Estimates, from a fitted model

Each compound, then its ML-estimated band gap [eV]
Tl0.95K0.05InSe2: 1.34
Al₀.₈Ga₀.₂Sb: 1.42
S₀.₀₈O₀.₉₂: 3.75
Mg₂Si₀.₃Ge₀.₇: 0.71
Ba₀.₄₆Sr₀.₅₄TiO₃: 3.37
CrLi₅O₄: 3.28
CrI₄O: 0.92
SrPBrO2 (space group I4/mmm): 4.94
Eu₃FeNa₃S₉Sc: 1.42
Cs0.2Rb0.8MnAs (space group P4/nmm): 1.05
Al₂NiO₂S₂: 1.94
Sr3In4Si3Hg3Se18: 2.24
Cl₆K₂O₁₈Pt: 3.38
CsTlHgF6 (space group Fd-3m): 3.82
BBaCo₄O₇: 1.96
Si₀.₇₅Sn₀.₂₅: 0.86